Neural-network predictions for real and hypothetical materials:

When C₁₀H₂₀Cl₂CuN₄Se₁₀ (space group P-1) is calculated with ML-HSE06 hybrid DFT, the predicted band gap is 1.49 eV. When CrSmSeO₆ (space group P2/c) is calculated with ML-PBE0 (remark: 4f levels left out), the predicted band gap is 4.50 eV.